Surrogate-model predictions

Within surrogate HSE06, the complex formed by Lu replacing Ga and a vanadium interstitial defect in zinc-blende gallium monoarsenide is found to have an E_b ((Lu_Ga-vanadium_i)^{0} from Lu_Ga^{0} + vanadium_i^{0}, positive means attraction) of 0.25 eV.

Within estimated HSE06, a Cu–C defect pair (Cu_Hf–C_i) in m-hafnium dioxide is found to have an E_b (neutral pair from neutral constituents, positive means attraction) of 6.51 eV.

Within surrogate HSE06, an Y–H defect pair (Y_Cu–H_i) in cuprite (dicopper oxide) is found to have an E_b ((Y_Cu-H_i)^{+} from Y_Cu^{+} + H_i^{0}, positive means attraction) of 1.2 eV.

A C–F defect pair (C_i–F_i) in diamond-cubic germanium was studied in ML-estimated HSE06, where its E_b (neutral pair from neutral constituents, positive means attraction) equals 1.43 eV.

Within ML-HSE06, Te on O's site next to interstitial Li in hexagonal La2O3 (space group P-3m1) is found to have an E_b ((Te_O-Li_i)^{-} from Te_O^{0} + Li_i^{-}, positive means attraction) of 0.6 eV.

A W–vacancy defect pair (W_In–V_P) in zinc-blende indium monophosphide (space group F-43m, #216) was studied in surrogate HSE06, where its E_b ((W_In-V_P)^{+} from W_In^{+} + V_P^{0}, positive means attraction) equals 1.25 eV.

A Cu–F defect pair (Cu_Ga–F_Sb) in zinc-blende gallium(III) antimonide (space group F-43m, #216) was studied in estimated HSE06, where its E_b (neutral pair from neutral constituents, positive means attraction) equals 1.7 eV.

Within estimated HSE06, a Co–N defect pair (Co_i–N_i) in wurtzite zinc monoxide is found to have an E_b (neutral pair from neutral constituents, positive means attraction) of 1.88 eV.

Within ML-predicted HSE06, a Te–vacancy defect pair (Te_O–V_Zr) in monoclinic zirconium oxide is found to have an E_b ((Te_O-V_Zr)^{4+} from Te_O^{4+} + V_Zr^{0}, positive means attraction) of 7.03 eV.

Within ML-estimated HSE06, a Fe–Be defect pair (Fe_Al–Be_i) in theta-aluminium oxide is found to have an E_b (Fermi energy at the conduction band edge, positive means attraction) of 0.85 eV.

An O–Sn defect pair (O_C–Sn_C) in β-carborundum was studied in ML-HSE06, where its E_b ((O_C-Sn_C)^{0} from O_C^{0} + Sn_C^{0}, positive means attraction) equals 1.32 eV.

Within estimated HSE06, a Cl–Ni defect pair (Cl_Se–Ni_i) in 2H-tungsten(IV) selenide is found to have an E_b (neutral pair from neutral constituents, positive means attraction) of 0.14 eV.

Within ML-estimated HSE06, a F–Cr defect pair (F_O–Cr_i) in Si2N2O (disilicon dinitride oxide) (space group Cmc21, #36) is found to have an E_b ((F_O-Cr_i)^{2-} from F_O^{-} + Cr_i^{-}, positive means attraction) of 0.37 eV.

A Hf–Se defect pair (Hf_Ga–Se_O) in monoclinic gallia was studied in estimated HSE06, where its E_b ((Hf_Ga-Se_O)^{+} from Hf_Ga^{+} + Se_O^{0}, positive means attraction) equals -0.4 eV.

An As–Si defect pair (As_Sc–Si_Sc) in bixbyite scandium(III) oxide was studied in ML-predicted HSE06, where its E_b ((As_Sc-Si_Sc)^{-} from As_Sc^{2-} + Si_Sc^{+}, positive means attraction) equals 1.08 eV.

Within ML-estimated HSE06, a Be–O defect pair (Be_Zr–O_i) in HfZrO4 (hafnium zirconate) (space group Pc, #7) (ordered alloy) is found to have an E_b ((Be_Zr-O_i)^{0} from Be_Zr^{0} + O_i^{0}, positive means attraction) of 1.99 eV.

Mg on Be's site next to Ti on Be's site in wurtzite BeO (space group P63mc) was studied in estimated HSE06, where its E_b ((Mg_Be-Ti_Be)^{2-} from Mg_Be^{0} + Ti_Be^{2-}, positive means attraction) equals 0.94 eV.

A Mn–Si defect pair (Mn_i–Si_i) in c-elemental silicon was studied in ML-HSE06, where its E_b (Fermi energy at the conduction band edge, positive means attraction) equals 2.33 eV.

Within ML-predicted HSE06, a Hf–Ti defect pair (Hf_Ga–Ti_Ga) in wurtzite gallium mononitride (space group P63mc, #186) is found to have an E_b ((Hf_Ga-Ti_Ga)^{+} from Hf_Ga^{+} + Ti_Ga^{0}, positive means attraction) of 0.18 eV.

A C–Cd defect pair (C_B–Cd_B) in c-boron nitride was studied in ML-estimated HSE06, where its E_b ((C_B-Cd_B)^{+} from C_B^{+} + Cd_B^{0}, positive means attraction) equals 0.63 eV.

Within ML-estimated HSE06, a Pt–Na defect pair (Pt_Si–Na_i) in zinc-blende SiGe (space group F-43m, #216) (ordered alloy) is found to have an E_b ((Pt_Si-Na_i)^{+} from Pt_Si^{0} + Na_i^{+}, positive means attraction) of 0.25 eV.

A Br–F defect pair (Br_O–F_O) in rutile germanium oxide (space group P42/mnm, #136) was studied in ML-HSE06, where its E_b ((Br_O-F_O)^{0} from Br_O^{+} + F_O^{+} + 2 e⁻, positive means attraction) equals 0.08 eV.

Within ML-predicted HSE06, a vacancy–Cl defect pair (V_O–Cl_i) in bixbyite indium sesquioxide (space group Ia-3, #206) is found to have an E_b ((V_O-Cl_i)^{2+} from V_O^{+} + Cl_i^{+}, positive means attraction) of 0.09 eV.

Within ML-predicted HSE06, Ga on C's site next to vanadium (V, which isn't a vacancy) on C's site in C (space group Fd-3m) is found to have an E_b (Fermi energy at the conduction band edge, positive means attraction) of -1.53 eV.